ML-estimated ε_0 of YbTiNbO6 is 23 at RT.
ML-estimated modulus of compression of Sc2Ba3Ge3O12 is 131 gigapascals at RT.